{"formula": "Sr2Ge5N8(010)", "sg": "Pmn21, #31", "case": "from the bulk band edges", "xc": "ML-HSE", "ionization potential [eV]": 5.01}